Estimates for ideal, clean interfaces

Pm-3m HfRu(100) on Pbca ZnSb(010); estimated r2SCAN+rVV10 (remark: this method failed a lab check: work of separation); work of separation 3 J/m²
film of cubic CdTe(110) on zinc-blende BeTe(110); estimated r2SCAN+rVV10; work of separation 0.15 J/m²
film of fcc Cu(111) on cubic YIr2(111); estimated r2SCAN+rVV10; work of separation 3.08 J/m²
Pnma TiB(001) on F-43m GaN(100); estimated r2SCAN+rVV10 (remark: this method failed a lab check: work of separation); work of separation 5.16 J/m²
film of cubic Yb(100) on rock-salt MgO(100); estimated r2SCAN+rVV10 (remark: this method failed a lab check: work of separation); work of separation 0.41 J/m²
film of hexagonal MoC(10-10) on MAX-phase Ti2AlN(0001); estimated r2SCAN+rVV10; work of separation 6.49 J/m²
film of cubic Ir3Ge7(100) on cubic Fe(100); estimated r2SCAN+rVV10; work of separation 3.95 J/m²
film of cubic Cs2TeBr6(111) on rhombohedral RbHoS2(0001); estimated r2SCAN+rVV10; work of separation 0.28 J/m²